ML-r²SCAN gives the ZrO<sub>2</sub>/TcTa interface (remark: a learned potential made the glass) a W<sub>sep</sub> (unrelaxed) of 3.33 J/m^2.

ML-r²SCAN gives the HfSiO<sub>4</sub>/crystalline AlTi interface (remark: a learned potential made the glass) a W<sub>sep</sub> (unrelaxed) of 2.17 J/m^2.

ML-r²SCAN predicts that the SiO<sub>2</sub>/crystalline VTc interface (remark: a learned potential made the glass) has a W<sub>sep</sub> (unrelaxed) of 1.91 J/m^2.

ML-r²SCAN predicts that crystalline WZrN2 on amorphous HfO2 (remark: a learned potential made the glass) has a W<sub>sep</sub> (unrelaxed) of 1.49 J/m^2.

ML-r²SCAN predicts that the Al<sub>2</sub>O<sub>3</sub>/BaLa interface (remark: a learned potential made the glass) has a W<sub>sep</sub> (unrelaxed) of 2.50 J/m^2.

ML-r²SCAN predicts that the SiO<sub>2</sub>/Mn interface (remark: a learned potential made the glass) has a W<sub>sep</sub> (unrelaxed) of 1.37 J/m^2.

ML-r²SCAN gives the Al<sub>2</sub>O<sub>3</sub>/NiMn interface, interfacial oxygen 4.5 nm⁻² (remark: a learned potential made the glass) a W<sub>sep</sub> (unrelaxed) of 2.12 J/m^2.

ML-r²SCAN gives the ZrO<sub>2</sub>/Cd<sub>3</sub>Bi interface (remark: a learned potential made the glass) a W<sub>sep</sub> (unrelaxed) of 0.45 J/m^2.